Estimated by a model fitted to DFT

With surrogate HSE06, we obtain for the Be_Ga–N_i pair in GaN (remark: shallow levels aren't counted) an Ec − ε(0/-) of 0.55 eV.
With ML-predicted HSE06, we obtain for the F_O–Li_Zr pair in monoclinic ZrO2 (space group P2_1/c) (remark: shallow levels aren't counted) an Ec − ε(0/2-) of 3.69 eV.
Calculations on Cu on Ti's site next to Sc on Ti's site in tetragonal SrTiO3 (space group I4/mcm) with ML-estimated HSE06 (remark: shallow levels aren't counted) yield an Ec − ε(0/-) of 2.92 eV.
Calculations on the Cl_S–Ga_Zn pair in zinc-blende ZnS with surrogate HSE06 (remark: shallow levels aren't counted) yield an Ec − ε(2+/0) of 1.05 eV.
Calculations on the Br_S–O_i pair in tungstenite (WS2) (space group P6_3/mmc) with ML-HSE06 (remark: shallow levels aren't counted) yield an Ec − ε(+/-) of 0.89 eV.
With estimated HSE06, we obtain for the Li_i–Ni_i pair in zircon (ZrSiO4) (remark: shallow levels aren't counted) an Ec − ε(3+/2+) of 4.3 eV.
Calculations on the Hf_Mg–H_i pair in MgO with estimated HSE06 (remark: shallow levels aren't counted) yield an Ec − ε(3+/+) of 3.11 eV.
Calculations on the Ca_La–Li_La pair in A-La2O3 with ML-HSE06 (remark: shallow levels aren't counted) yield an Ec − ε(0/-) of 4.3 eV.
Calculations on the Li_Ga–Zn_Ga pair in CuAu-I ordered InGaAs2 (space group P-4m2) (an ordered alloy) with ML-HSE06 (remark: shallow levels aren't counted) yield an Ec − ε(0/-) of 0.54 eV.
Calculations on the V_Si–Na_i pair in Si with estimated HSE06 (remark: shallow levels aren't counted) yield an Ec − ε(0/-) of 0.45 eV.
With ML-HSE06, we obtain for the Hf_In–Be_i pair in InP (remark: shallow levels aren't counted) an Ec − ε(3+/+) of 0.49 eV.